# Properties predicted by machine learning

C4Ag20MnN4O18Mo6 [P-1] by ML-r2SCAN+U+rVV10 => Poisson's ratio 0.385
Sr3CoRh [P21/m] by ML-r²SCAN => Poisson's ratio 0.300